Formula & Symmetry & Case & Method & Result \\
\hline
Pd$_2$AgSe$_4$ & Fd$\bar{3}$m, cubic & (210)-oriented surface & ML-r²SCAN & adsorption energy of NH3 by r2SCAN -0.8 eV \\
InMn$_5$MgY$_4$I$_5$ & I4/m, tetragonal & - & ML-r²SCAN & bulk modulus 29 GPa \\